{"compound": "Mo1 Nb1 O7 Rh1", "space_group": "P3m1", "method": "ML-r2SCAN+rVV10", "predicted energy band gap [eV]": 1.04}
{"compound": "TlInF6", "space_group": "P1", "method": "ML-DFT-r2SCAN", "predicted energy band gap [eV]": 3.03}